Throughout this document, values are a machine-learned model's estimates of what the named functional would produce, not calculations or measurements. Some random noise has been added.

For substitutional As on the S site as a nearest neighbour of one B atom adsorbed on the sheet in monolayer molybdenum disulfide, estimated hybrid DFT (HSE06) gives the binding energy (drop in energy from two distant neutral defects to one neutral pair) as about 2.6 eV.
Within the estimated DFT (r2SCAN) approximation, the separation energy per unit area (after relaxation, impurity kept on the side that minimizes the energy) for an overlayer of silver(111) on zirconium nitride (001) with 6.7 atoms/nm² of H at the buried interface (remark: not checked against measurements) takes the value 1.0 J m-2.
What does estimated hybrid DFT (HSE06) give for the pairing energy for neutral pair from neutral constituents (energy cost of separating the pair) of the (C_Sn + Cl_O) complex in rutile SnO2? about 2.90 eV.
The value we adopt for the estimated hybrid DFT (HSE06) binding energy (positive if they attract) (between neutral defects) of the C<sub>Ca</sub>–v<sub>F</sub> pair in fluorite CaF<sub>2</sub> is 0.82 eV.
Method: estimated DFT (r2SCAN); property: work of separation; structure: the gold(111)/yttrium orthosilicate (-111) boundary decorated with N at a dose of 4.0e14 cm^-2 (remark: not checked against measurements); value: 0.1 J m-2.
For a vacancy with two Be on neighbouring lattice sites in α-germanium after capturing interstitial Ni, we find the estimated hybrid DFT (HSE06) neutral-interstitial binding energy to be 2.18 eV.
At the estimated hybrid DFT (HSE06) level, the E_b (positive means attraction) for neutral pair from neutral constituents for C on W's site next to Li on W's site in 2H-WS2 (P63/mmc) is 1.11 eV.
Using estimated hybrid DFT (HSE06), we find that the association energy (energy released on pairing, with all species neutral) for the Sb_Mo substitutional defect paired with a vacant Te site at nearest-neighbour distance in monolayer molybdenum ditelluride is 1.9 eV.
Next is an interstitial Hf atom sitting between the titanium aluminide film and the silicon(110) surface (remark: an idealized interface), where estimated DFT (r2SCAN) puts the interfacial segregation energy (energy at the preferred interface site, taking the semiconductor interior as zero) at -4.44 eV.
